Calculated results with some random noise added

formula  space group  system  method  remark  result
ferroelectric orthorhombic HfO2  -  Sr-Sc pair (Sr_{Hf}–Sc_{Hf})  approximate DFT-HSE06  the host may rearrange around Sc_Hf–Sr_Hf(+1); the host may rearrange around Sr_Hf(+1)  binding energy Eb for (Sc_{Hf}-Sr_{Hf})⁺¹ formed from Sc_{Hf}⁰ + Sr_{Hf}⁺¹ (isolated defects minus complex) 0.65 eV
bixbyite In2O3  Ia-3  Al on In's site next to Mo on In's site  approximate DFT-HSE06  -  binding energy Eb for (Al_{In}-Mo_{In})⁺³ formed from Al_{In}⁰ + Mo_{In}⁺³ (isolated defects minus complex) -0.14 eV
rutile GeO2  P4_2/mnm  interstitial C (C_{i}) diffusion, net charge +4  approximate DFT-r2SCAN  -  barrier to migration in the [0 0 1] direction 1.31 eV
zinc blende AlAs  -  vacancy-C pair (V_{Al}–C_{As})  approximate DFT-HSE06  C_As–v_Al can rearrange into a lower defect  E_CBM - E(-1/-2) 1.57 eV
zinc-blende InP  F-43m  O on P's site next to S on P's site  approximate DFT-HSE06  -  binding energy Eb for (O_{P}-S_{P})⁺² formed from O_{P}⁺¹ + S_{P}⁺¹ (isolated defects minus complex) -0.48 eV
molybdenite (MoS2)  P6_3/mmc  P-F pair (P_{S}–F_{S})  approximate DFT-HSE06  F_S–P_S(-2) has its parts in two layers; at or just beyond a band edge in HSE06  E(-1/-2) - E_VBM 1.57 eV
tetragonal SnO  P4/nmm  interstitial Cl (Cl_{i}) diffusion, singly negative  approximate DFT-HSE06  -  migration energy barrier Em parallel to the (0 0 1) plane 0.02 eV
2H-AlN  -  Ge-Ca pair (Ge_{Al}–Ca_{Al})  approximate DFT-HSE06  -  binding energy Eb for (Ca_{Al}-Ge_{Al})⁺² formed from Ca_{Al}⁺¹ + Ge_{Al}⁺¹ (isolated defects minus complex) -0.46 eV